Surrogate-model predictions

compound  method  separation work [J/m²]
Pm-3m CoAl(110) on Ccce AuSn4(001)  estimated r2SCAN+rVV10  2.04
Al(110)/ZrSi$_2$(021) interface  estimated r2SCAN+rVV10  1.98